Task: estimate the ML-r²SCAN+rVV10 result for Cu(111) on TiSi2(010) (C54 structure) (remark: this method failed a lab check).
Answer: Wad (capped at 2γ_metal) 3.07 J/m^2

Task: estimate the ML-r²SCAN+rVV10 result for Pb(001) bonded to Y-terminated YB2(11−21) (aluminium diboride type) (remark: this method failed a lab check).
Answer: Wad (capped at 2γ_metal) 0.93 J/m^2

Task: estimate the ML-r²SCAN+rVV10 result for Ag(111) bonded to CoSi(110) (FeSi type) (remark: this method failed a lab check).
Answer: Wad (capped at 2γ_metal) 2.16 J/m^2

Task: estimate the ML-r²SCAN+rVV10 result for Cu(001) bonded to Si-terminated W5Si3(110) (W5Si3 type) (remark: this method failed a lab check).
Answer: Wad (capped at 2γ_metal) 3.06 J/m^2